Predictions of a model fitted to DFT (not simulated directly):

monoclinic NiMnO<sub>2</sub> (space group Pc), O vacancy (V<sub>O</sub>) diffusion, ion charge: -2, path: the easiest | ML-r2SCAN on a learned potential's paths | migration energy 1.20 eV
orthorhombic Al<sub>2</sub>InLuO<sub>6</sub> (space group Pmn2<sub>1</sub>) | ML-DFT-HSE06 | ε<sub>s</sub> 17.0
cubic Sb<sub>3</sub>Au (space group Pm-3n), paired Au-on-Sb and Sb-on-Au antisites, charge: 0 | ML-DFT-r2SCAN | close anti-site pair energy 1.01 eV
orthorhombic Sc<sub>4</sub>O<sub>3</sub>P<sub>2</sub> (space group Cmcm), neutral P monovacancy, P-rich | ML-DFT-r2SCAN | defect formation enthalpy ΔH<sub>f</sub> 2.87 eV
55Y<sub>2</sub>O<sub>3</sub>–26.4HfO<sub>2</sub>–18.6ZrO<sub>2</sub> glass (mol%) | ML-r2SCAN+rVV10 (remark: a learned potential made the glass) | formation energy -3.77 eV per atom
rhombohedral Sn<sub>4</sub>Au<sub>2</sub>Ni (space group R-3m) | ML-DFT-r2SCAN | bulk modulus 89 GPa
monoclinic MnRb<sub>2</sub>O<sub>3</sub> (space group P2<sub>1</sub>/c) | ML-DFT-HSE06 | optical permittivity ε<sub>opt</sub> 3.06
tetragonal ordered In<sub>0.5</sub>Al<sub>0.5</sub>P (space group I-42d), Sn atom occupying an In lattice site | ML-r2SCAN with HSE06 band edges (remark: further charges may be stable) | (1+/0) thermodynamic transition level above the valence band edge 2.18 eV
orthorhombic ordered V<sub>2</sub>Mo<sub>0.5</sub>W<sub>1.5</sub>O<sub>11</sub> (space group Fdd2), temperature: 300 | ML-DFT-r2SCAN | direction-averaged phonon thermal conductivity of the isotopically pure crystal at 300 K from the Boltzmann transport equation with r2SCAN 1.59 W m⁻¹ K⁻¹
La3SiCl3 (space group P4/nbm) | ML-DFT-r2SCAN | estimated E<sub>gap</sub> 0.00 eV
monoclinic Zn<sub>13</sub>Ir (space group C2/m) | ML-DFT-r2SCAN | estimated E<sub>gap</sub> 0.00 eV
cubic TmIn<sub>3</sub>(111) on rhombohedral Al<sub>2</sub>O<sub>3</sub>(0001) | ML-r2SCAN+rVV10 (remark: this method failed a lab check) | work of separation per unit area 1.28 J m-2